# Estimates from a network trained on simulations for known or invented materials (not calculations)

At the ML-HSE06 hybrid DFT level, amorphous Sr37Si35Al28 oxide (remark: a learned potential made the glass) shows a predicted bandgap with tail states of 5.26 eV.
At the ML-HSE06 hybrid DFT level, a-Al2O3-Ga2O3-La2O3 (molar ratio 76:14:10) (remark: a learned potential made the glass) shows a predicted bandgap with tail states of 5.13 eV.
At the ML-HSE06 hybrid DFT level, a-SiO2-Al2O3 (molar ratio 71.8:28.2) (remark: a learned potential made the glass) shows a predicted bandgap with tail states of 5.78 eV.
According to ML-r2SCAN meta-GGA, amorphous Sb85Sr15 oxynitride with 13% N (remark: a learned potential made the glass) has a predicted bandgap with tail states of 2.31 eV.
At the ML-HSE06 hybrid DFT level, amorphous S16As5Se79 (remark: a learned potential made the glass) shows a predicted gap without tail states of 2.32 eV.
At the ML-HSE06 hybrid DFT level, a-SrO-SiO2-La2O3 (molar ratio 47.8:43.5:8.7) (remark: a learned potential made the glass) shows a predicted bandgap with tail states of 5.27 eV.
According to ML-HSE06 hybrid DFT, a-SiO2-Ta2O5-Sc2O3 (molar ratio 64.9:29.1:6.1) (remark: a learned potential made the glass) has a predicted bandgap with tail states of 5.05 eV.
At the ML-r2SCAN meta-GGA level, a-Al2O3-La2O3-SiO2 (molar ratio 48.3:18.3:33.3) (remark: a learned potential made the glass) shows a predicted bandgap with tail states of 4.28 eV.
At the ML-HSE06 hybrid DFT level, a-Si0.74Y0.21Ti0.05O1.73N0.11 (remark: a learned potential made the glass) shows a predicted bandgap with tail states of 4.37 eV.
At the ML-HSE06 hybrid DFT level, a-S48Ge37Ga15 (remark: a learned potential made the glass) shows a predicted gap without tail states of 2.06 eV.
At the ML-r2SCAN meta-GGA level, a-Al2O3-La2O3-SiO2-TiO2 (molar ratio 50:13.9:24.6:11.5) (remark: a learned potential made the glass) shows a predicted bandgap with tail states of 3.48 eV.
According to ML-HSE06 hybrid DFT, a-SiO2-MgO (molar ratio 67:33) (remark: a learned potential made the glass) has a predicted bandgap with tail states of 5.51 eV.